# Values estimated by a neural network (not calculations)

[ML-r2SCAN+rVV10] monoclinic CoPdSeSO₆ [C2/m, monoclinic]: conduction-band effective mass = 4 m_e
[ML-r2SCAN+rVV10] (010)-oriented triclinic C₉H₁₄F₅PSe surface [P1̄, triclinic], from the bulk band edges: IP = 5.4 eV
[ML-HSE06 with spin–orbit coupling] InAs₀.₇₅P₀.₂₅–AlAs₀.₁₂₅Sb₀.₈₇₅ heterointerface, coherently strained to (001)-oriented GaAs (remark: this method failed a lab check): valence band offset (InAs₀.₇₅P₀.₂₅ relative to AlAs₀.₁₂₅Sb₀.₈₇₅) = -0.4 eV
[ML-r2SCAN+rVV10] amorphous Ir55Si36W9 oxide (remark: a learned potential made the glass): density (d) = 5.8 g/cm^3
[ML-r2SCAN+rVV10] (100)-oriented monoclinic Sr₃ZnSb₂N₆ surface [P2₁, monoclinic]: specific surface energy = 1.1 J m⁻²
[ML-r2SCAN+rVV10 with HSE06 band edges] Ti(0001) bonded to lithium metasilicate-type Li₂SiO₃(100): electron injection barrier = 1.7 eV
[ML-DFT-r2SCAN] Mo [Im-3m], dilute Ti solute: solution enthalpy referenced to the pure solute element = -1.0 eV
[ML-r2SCAN+D3] amorphous Si37As18Te45 (remark: a learned potential made the glass): energy of formation (E_form) = 0.0 eV atom⁻¹